Learned estimates of DFT results for known or invented materials (not simulated directly).

K2Rb4Li2IF7 [P2/m] by ML-r2SCAN+rVV10 → conduction-band effective mass 0.52 mₑ
C$_{8}$H$_{16}$Cl$_{2}$SbHg$_{2}$As$_{8}$ [P$\bar{1}$, #2] by ML-r2SCAN+rVV10 → conduction-band effective mass 1.48 mₑ
Co$_{4}$La$_{15}$Li$_{4}$O$_{32}$Sr [C2, #5] by ML-r2SCAN+U → conduction-band effective mass 19.0 mₑ
Bi$_{3}$KMo$_{2}$O$_{13}$Sr$_{2}$ [P$\bar{1}$, #2] by ML-DFT (r2SCAN) → conduction-band effective mass 2.9 mₑ
As$_{2}$PaRb [R$\bar{3}$m, #166] by ML-r2SCAN+rVV10 → conduction-band effective mass 9.2 mₑ
CaN$_{2}$O$_{2}$Zr$_{2}$ [R$\bar{3}$m, #166] by ML-DFT (r2SCAN) → conduction-band effective mass 0.68 mₑ
Cl$_{4}$MgSr [I4$_{1}$/a, #88] by ML-DFT (r2SCAN) → conduction-band effective mass 0.42 mₑ
F$_{20}$K$_{6}$MnZn$_{6}$ [P2$_{1}$/m, #11] by ML-DFT (r2SCAN) → conduction-band effective mass 0.54 mₑ
AgBr$_{6}$IrRb$_{2}$ [P2$_{1}$/m, #11] by ML-r2SCAN+rVV10 → conduction-band effective mass 0.83 mₑ
Ba$_{2}$MnO$_{6}$Te [Fm$\bar{3}$m, #225] by ML-r2SCAN+U → conduction-band effective mass 0.36 mₑ
Bi$_{2}$LaScTe$_{6}$ [R3m, #160] by ML-DFT (r2SCAN) → conduction-band effective mass 1.32 mₑ
CsH$_{2}$PZn$_{2}$ [Cmcm, #63] by ML-DFT (r2SCAN) → conduction-band effective mass 0.40 mₑ